Estimates, from a fitted model

# ML-estimated enthalpy of formation [eV atom⁻¹]; ML-estimated atomic volume [Å³]; ML-estimated modulus of elasticity [GPa]
H2Pb | 0.23 16.03 22.9
As16CuSn8 | -0.07 24.4 68
H3Sc | -0.52 7.72 142
Na2TiO3 | -2.68 13.04 89
BrInO4 | -0.58 15.98 40.4
BrCl5 | -0.14 28.7 10.6
Ce3Ga11 | -0.53 20.3 110
F6SiSr | -3.81 12.12 67
Rb4Ba3F10 | -3.56 22.0 41.5
Br6Cs2KNd | -2.17 40.6 18.1
CaCoO6Ti2 | -2.97 10.82 215
AsNi0.75H4Cu0.25O5.5 | -1.21 9.40 75
AsBr21La3Rb9 | -1.94 37.7 18.1
LiSrN | -0.60 17.35 76
Fe3Ga2Zn | -0.17 13.44 160
CdH2 | 0.17 12.43 37.7
Cs3F9KSrTb | -3.59 21.1 44.9
HN3 | 0.43 10.90 15.0
Hf2IrS | -1.25 17.79 180
F2O | -0.01 14.65 9.9
BaNNa | -0.36 21.8 45.3
ErH2SeClO7 | -1.34 13.03 45.6
Rb5Se3 | -1.24 37.7 21.7
O15Pr4Yb6 | -3.74 14.27 178